Compound & Space group & Method & Result \\
\hline
MgIrNbO$_{6}$ & P4$_{2}$nm & ML-PBEsol+U & band center of the strongest IR absorption 462 1/cm \\
Ca$_{5}$TeS$_{4}$ & R$\bar{3}$m & ML-r2SCAN+rVV10 shifted to the HSE06 gap & long-wavelength refractive index 2.23 \\